Values estimated by a neural network for known or invented materials (not simulated directly):

Within ML-r2SCAN meta-GGA, PbS₆SnSrTi in P2₁/m, #11 is found to have a mean electron mass of 1.0 m_e. Within ML-r2SCAN+U, Fe₅NaO₈ in P3̄c1, #165 is found to have a mean electron mass of 4 m_e. Within ML-HSE06 with spin-orbit coupling where it matters, over all directions, C₁₄H₉BrO₃S in P2₁, #4 (carriers: electrons) is found to have a mean electron mass of 6 m_e. InLuSe₂ in R3̄m, #166 was studied in ML-r2SCAN+rVV10, where its mean electron mass equals 0.7 m_e. Within ML-r2SCAN+rVV10, AcKLi₂Sb₂ in P3̄m1, #164 is found to have a mean electron mass of 0.6 m_e. BiMn₈O₂₀Y₃ in Pm, #6 was studied in ML-r2SCAN+U, where its mean electron mass equals 4 m_e. Within ML-r2SCAN+rVV10, (Te3H6O)(Br2) in C2/c is found to have a mean electron mass of 0.5 m_e. Within ML-r2SCAN meta-GGA, LaO₃Tm in Pmmn, #59 is found to have a mean electron mass of 1.6 m_e. P3N3Br3F3 in Cmc21 was studied in ML-r2SCAN+rVV10, where its mean electron mass equals 0.9 m_e. Within ML-r2SCAN meta-GGA, lithium nitride hydride (Li₄NH) in I4₁/a, #88 is found to have a mean electron mass of 0.5 m_e. Al₂Ba₃Cl₂O₅ in P2₁2₁2₁, #19 was studied in ML-r2SCAN meta-GGA, where its mean electron mass equals 0.5 m_e. Fr₂Mn₂O₇ in C2/m, #12 was studied in ML-r2SCAN meta-GGA, where its mean electron mass equals 6 m_e. BCsS₂ in C2/c, #15 was studied in ML-r2SCAN+rVV10, where its mean electron mass equals 1.4 m_e. Li₃NaNb₄O₁₂ in Fmm2, #42 was studied in ML-r2SCAN meta-GGA, where its mean electron mass equals 1.0 m_e. Within ML-r2SCAN+rVV10, Ba₂La₂Se₅ in Cmcm, #63 is found to have a mean electron mass of 0.7 m_e. tungsten dinitride (WN₂) in P6₄22, #181 was studied in ML-r2SCAN, without spin-orbit coupling, over all directions, where its mean electron mass equals 0.3 m_e. AlB₅C₂N₂Na₁₀O₁₀ in Pc, #7 was studied in ML-r2SCAN+rVV10, where its mean electron mass equals 0.8 m_e. MoNbO₆Ti₂ in I4/m, #87 was studied in ML-r2SCAN+U, where its mean electron mass equals 1.9 m_e. Ag6H18C15S5O14 in I-4 was studied in ML-r2SCAN+rVV10, where its mean electron mass equals 3 m_e. AgLaS₂SeSr in Cmcm, #63 was studied in ML-r2SCAN meta-GGA, where its mean electron mass equals 1.0 m_e. Within ML-r2SCAN meta-GGA, calcium titanate (CaTiO₃) in I4/mcm, #140 is found to have a mean electron mass of 0.8 m_e. germanium monosulfide (GeS) in P4/m, #83 was studied in ML-r2SCAN+rVV10, where its mean electron mass equals 0.5 m_e. Within ML-r2SCAN meta-GGA, C₂₀H₂₀CoN₂O₈ in P1̄, #2 is found to have a mean electron mass of 7 m_e. Within ML-r2SCAN+rVV10, BiGeKOSe₂ in C2/m, #12 is found to have a mean electron mass of 0.4 m_e. Within ML-r2SCAN meta-GGA, F₆LiMoRb in P312, #149 is found to have a mean electron mass of 25 m_e. Cu₂O₆ReW in R3̄, #148 was studied in ML-r2SCAN+U, where its mean electron mass equals 0.7 m_e. Cl₆InLiNb in P3̄1c, #163 was studied in ML-r2SCAN+rVV10, where its mean electron mass equals 6 m_e. As₂P₂S₇ in P2₁/c, #14 was studied in ML-HSE06 with spin-orbit coupling where it matters, over all directions, where its mean electron mass equals 1.3 m_e. Within ML-r2SCAN+U+rVV10, F₁₇Mn₁₂O₇ in P4̄m2, #115 is found to have a mean electron mass of 4 m_e. Within ML-r2SCAN meta-GGA, BaRaZr2Al4O12 in R-3 is found to have a mean electron mass of 1.2 m_e. GaO₂Rb in R3̄m, #166 was studied in ML-r2SCAN meta-GGA, where its mean electron mass equals 0.3 m_e. Within ML-r2SCAN meta-GGA, BGa₆N₃O₆ in Cmcm, #63 is found to have a mean electron mass of 0.3 m_e.